Machine-learning estimates, not calculations

We ran ML-r2SCAN+rVV10 on I4/mmm Gd2BiO2(101) on P63/mmc Sm(0001) and found that its separation work is 2 J/m^2.
When TaMoN(001) [P4/nmm]/TiSi2(001) [Cmcm] is calculated with ML-r2SCAN+rVV10, the separation work is 1.78 J/m^2.
When YZn(100) [Pm-3m]/Mo3Si(100) [Pm-3n] is calculated with ML-r2SCAN+rVV10, the separation work is 3.92 J/m^2.
We ran ML-r2SCAN+rVV10 on YNi2(100) [Fd-3m]/YbPd(110) [Pm-3m] and found that its separation work is 2.44 J/m^2.
When Fd-3m LiZn(111) on Pm-3m TaIr3(100) is calculated with ML-r2SCAN+rVV10, the separation work is 3.76 J/m^2.
When P63/mcm Hf5Al3N(0001) on Pnma SnSe(100) is calculated with ML-r2SCAN+rVV10 (remark: this method failed a lab check: work of separation), the separation work is 1.95 J/m^2.
When In2Se3(10-10) [P6_1]/CrSBr(001) [Pmmn] is calculated with ML-r2SCAN+rVV10, the separation work is 0.15 J/m^2.
We ran ML-r2SCAN+rVV10 on CsPbF3(100) [Pm-3m]/Zr3GeO8(001) [I-42m] and found that its separation work is 1 J/m^2.
When CrB(021) [Cmcm]/TiSb2(112) [I4/mcm] is calculated with ML-r2SCAN+rVV10, the separation work is 3.76 J/m^2.
We ran ML-r2SCAN+rVV10 on ThTe(110) [Pm-3m]/KLaO2(10-14) [R-3m] (remark: this method failed a lab check: work of separation) and found that its separation work is 0.96 J/m^2.
We ran ML-r2SCAN+rVV10 on NiAl(110) on top of bismite-type Bi2O3(010) (remark: this method failed a lab check: a work of adhesion's change between two substrates) and found that its ideal work of separation (W_sep) is 0.87 J/m^2.
When Fm-3m Rh(111) on I4/mmm WSi2(101) is calculated with ML-r2SCAN+rVV10, the separation work is 4.72 J/m^2.
We ran ML-r2SCAN+rVV10 on FePt(001) [P4/mmm]/LiPd(10-10) [P-6m2] and found that its separation work is 3.82 J/m^2.
When ScAlN2(100) [Pmc2_1] [wurtzite (11-20)]/Ho2O2Se(01-11) [P-3m1] is calculated with ML-r2SCAN+rVV10, the separation work is 1.76 J/m^2.
We ran ML-r2SCAN+rVV10 on TaN(10-10) [P-6m2]/Pt3Si(110) [C2/m] and found that its separation work is 2.07 J/m^2.
When Pm-3m SrMg(111) on Fd-3m NdMg2(111) is calculated with ML-r2SCAN+rVV10, the separation work is 1.65 J/m^2.
When ZrRh3(110) [Pm-3m]/CoSn(10-10) [P6/mmm] is calculated with ML-r2SCAN+rVV10, the separation work is 3.51 J/m^2.
When TiGe2(001) [Fddd]/Cu2CdGeTe4(001) [I-42m] is calculated with ML-r2SCAN+rVV10 (remark: this method failed a lab check: work of separation), the separation work is 1.2 J/m^2.
When CdSe(10-10) [P6_3mc]/Li3P(0001) [P6_3/mmc] is calculated with ML-r2SCAN+rVV10, the separation work is 0.96 J/m^2.
We ran ML-r2SCAN+rVV10 on I4/mmm ZrH2(101) on P-3m1 ZrTe2(0001) and found that its separation work is 0.69 J/m^2.
When LaMg2(110) [Fd-3m]/FeRh(100) [Pm-3m] is calculated with ML-r2SCAN+rVV10, the separation work is 3.12 J/m^2.
When Fe3Al(110) [Fm-3m]/Co2MnSi(110) [Fm-3m] is calculated with ML-r2SCAN+rVV10, the separation work is 5.19 J/m^2.
We ran ML-r2SCAN+rVV10 on Sr(0001) [P6_3/mmc]/ScGe(001) [Cmcm] and found that its separation work is 1.43 J/m^2.
When Bi2O2Te(103) [I4/mmm]/RbN3(112) [I4/mcm] is calculated with ML-r2SCAN+rVV10, the separation work is 0.4 J/m^2.